According to ML-r2SCAN, W6Au3Si in #11 has a net magnetic moment μ of 0.000 μB/atom.
According to ML-r2SCAN, InZn2Mg in #225 has a net magnetic moment μ of 0.000 μB/atom.
According to ML-r2SCAN+rVV10, K2HgNpBr8 in #10 has a net magnetic moment μ of 0.035 μB/atom.
At the ML-HSE06 level, Ba6Ni3Sn46 in Pm-3 shows a net magnetic moment μ of 0.000 μB/atom.